Values estimated by a neural network for real and hypothetical materials:

Formula; Space group; Case; Method; Remark; Result
MgB3N3Se; P-1, triclinic; -; ML-r2SCAN meta-GGA; -; electron band mass 0.61 m0
MgTeCo4; F-43m, cubic; (100) facet; ML-r2SCAN meta-GGA; -; E_surf 1.09 J/m^2
AlGaGe; R-3m; -; ML-r²SCAN, quasi-harmonic to first order; -; α_V/3 at 300 K (r2SCAN) 16.2 10⁻⁶/K
amorphous Al62Sb14Se24 (at.%); -; -; ML-r²SCAN+rVV10; a learned potential made the glass; formation energy relative to the pure elements -0.33 eV per atom
amorphous Ca12P9Te53Se26 (at.%); -; -; ML-r²SCAN+rVV10; a learned potential made the glass; formation energy relative to the pure elements -0.17 eV per atom
CsLaGe2O6; Cc, monoclinic; La vacancy diffusion, ion charge: 3, path: the easiest; ML-r²SCAN+rVV10 on a learned potential's paths; -; migration energy ΔE_m 2.11 eV
NaLiSi2 (sodium lithium silicide); C2/c, monoclinic; P_Si defect, defect formation energy minimized over growth conditions; ML-r²SCAN with HSE06 band edges; further charges may be stable; formation energy (E_F = E_g/2) 0.91 eV
monoclinic alumina (100) with a BaMg2Bi2 (0001) overlayer; -; -; ML-r²SCAN+rVV10 with HSE06 band edges; -; hole barrier from the film into the substrate 4.99 eV
amorphous In23As44Se33 (at.%); -; -; ML-r²SCAN+rVV10; a learned potential made the glass; Young's modulus (Y) 32.0 GPa
amorphous Si0.89Ti0.11O0.51N0.99; -; -; ML-r²SCAN+rVV10; a learned potential made the glass; formation energy relative to the pure elements -1.69 eV per atom
GaFeO3 (gallium iron oxide); R32, rhombohedral; Fe/Ga site exchange, charge: 0; ML-r2SCAN meta-GGA; -; formation energy of a close antisite pair 0.59 eV
TlNdPo2; R-3m, rhombohedral; (0001) facet, from the bulk band edges; ML-HSE06 hybrid DFT; 4f levels left out; ionization energy 3.53 eV
CsNaCeF6 (cesium sodium cerium fluoride); P-31c, trigonal; at a temperature of 300 K; ML-r²SCAN+U; -; phonon thermal conductivity of the isotopically pure crystal 0.75 W m⁻¹ K⁻¹
K2Fe(SO4)2·2H2O; P-1; -; ML-HSE06 hybrid DFT; -; optical dielectric constant 2.36
Zn2AuSbO6; Cc, monoclinic; -; ML-r²SCAN+rVV10; -; hole effective mass m_p* 3.21 m0
Na3Ge9MoN15; P-6, hexagonal; -; ML-r2SCAN meta-GGA; -; electron band mass 0.98 m0
PbHfO4 (lead hafnium oxide); P21212, orthorhombic; (001) facet; an ML model of the study of adsorption in HSE06 (starting from r²SCAN's structures); -; DFT-HSE06 adsorption energy of atomic nitrogen 2.17 eV
BaLaCrSO6; I-4; -; ML-HSE06 hybrid DFT; -; estimated electronic band gap 3.57 eV
CuAu (101)/potassium bromide (110) interface; -; -; ML-r²SCAN+rVV10 with HSE06 band edges; -; Schottky barrier to the conduction band 2.51 eV
FeTa/a-SiO2; -; -; ML-r2SCAN meta-GGA; a learned potential made the glass; work of separation with slabs frozen at the interface geometry 2.18 J/m^2
Al10Ge2O19; Pm, monoclinic; -; ML-r2SCAN meta-GGA; -; mean κ_lat at 300 K with no phonon–isotope scattering (r2SCAN phonon BTE) 19.1 W m⁻¹ K⁻¹
aluminum nitride (000-1) with a Zr2Cu overlayer; -; -; ML-r²SCAN with HSE06 band edges; this method failed a lab check; Schottky barrier to the conduction band 1.18 eV
dimolybdenum nitride (100) deposited on barium fluoride (110); -; -; ML-r²SCAN+rVV10 with HSE06 band edges; this method failed a lab check; Schottky barrier to the conduction band 2.19 eV
Sc6C2NS2; C2/m, monoclinic; -; ML-r2SCAN meta-GGA; -; bare plasma frequency ω_pl 2.64 eV